Estimated by a model fitted to DFT

Compound, Symmetry, Case, Theory, Result
gallium monoarsenide (GaAs), -, C substituting for Ga adjacent to Cl substituting for As (C_Ga–Cl_As), ML-estimated HSE06, E_bind (> 0 is attractive) for (C_Ga-Cl_As) (q = -1) from C_Ga (q = -1) + Cl_As (q = 0) 1.54 eV
2H-tungsten(IV) sulfide, -, Ga substituting for W adjacent to Se substituting for S (Ga_W–Se_S), estimated HSE06, E_bind (> 0 is attractive) for neutral pair from neutral constituents 0.06 eV
2H-MoS2, P63/mmc, In on Mo's site next to P on Mo's site, ML-HSE06, E_bind (> 0 is attractive) for (In_Mo-P_Mo) (q = -2) from In_Mo (q = -1) + P_Mo (q = -1) 0.15 eV
rutile TiO2, P42/mnm, Si on Ti's site next to Y on Ti's site, ML-predicted HSE06, E_bind (> 0 is attractive) for neutral pair from neutral constituents 0.31 eV
β-gallium sesquioxide, C2/m, I substituting for O adjacent to Mg substituting for Ga (I_O–Mg_Ga), ML-estimated HSE06, E_bind (> 0 is attractive) for (I_O-Mg_Ga) (q = +4) from I_O (q = +3) + Mg_Ga (q = +1) 2.15 eV
gallium mononitride (GaN), -, C substituting for Ga adjacent to La substituting for Ga (C_Ga–La_Ga), ML-predicted HSE06, "E_bind (> 0 is attractive) for n-type limit, E_F = E_c 1.04 eV"
diamond (carbon), -, Co interstitial adjacent to the O interstitial (Co_i–O_i), ML-estimated HSE06, E_bind (> 0 is attractive) for E_F = E_v + E_g/2 1.14 eV
monoclinic hafnium(IV) oxide, -, B substituting for Hf adjacent to Ta substituting for Hf (B_Hf–Ta_Hf), estimated HSE06, E_bind (> 0 is attractive) for neutral pair from neutral constituents 4.09 eV
4H-carborundum, -, Te substituting for Si adjacent to a vacancy on the C sublattice (Te_Si–V_C), ML-predicted HSE06, E_bind (> 0 is attractive) for neutral pair from neutral constituents 4.19 eV
alpha-Al2O3, R-3c, C on O's site next to Sn on Al's site, ML-predicted HSE06, E_bind (> 0 is attractive) for (C_O-Sn_Al) (q = +4) from C_O (q = +3) + Sn_Al (q = +1) -0.86 eV
cuprite red copper oxide, -, Na substituting for Cu adjacent to the C interstitial (Na_Cu–C_i), ML-estimated HSE06, E_bind (> 0 is attractive) for neutral pair from neutral constituents 0.46 eV
h-BN, P63/mmc, Na on B's site next to a vacancy of B, surrogate HSE06, E_bind (> 0 is attractive) for (Na_B-V_B) (q = -2) from Na_B (q = -1) + V_B (q = -1) 2.97 eV
zinc monoxide (ZnO), -, Ni substituting for Zn adjacent to the Cr interstitial (Ni_Zn–Cr_i), surrogate HSE06, E_bind (> 0 is attractive) for (Ni_Zn-Cr_i) (q = +3) from Ni_Zn (q = 0) + Cr_i (q = +3) 0.2 eV
indium gallium zinc oxide (InGaZnO4), P2/m, "Se substituting for O adjacent to Sn substituting for In (Se_O–Sn_In), an ordered alloy", ML-HSE06, E_bind (> 0 is attractive) for (Se_O-Sn_In) (q = +3) from Se_O (q = +2) + Sn_In (q = +1) -0.9 eV
ordered Hf0.5Zr0.5O2, Pc, "Ag substituting for Zr adjacent to Mg substituting for Zr (Ag_Zr–Mg_Zr), an ordered alloy", ML-predicted HSE06, E_bind (> 0 is attractive) for (Ag_Zr-Mg_Zr) (q = -4) from Ag_Zr (q = -2) + Mg_Zr (q = -2) -0.22 eV
zinc-blende SiGe, F-43m, "C on Si's site next to vanadium (V, which isn't a vacancy) on Ge's site, an ordered alloy", ML-predicted HSE06, E_bind (> 0 is attractive) for neutral pair from neutral constituents 0.34 eV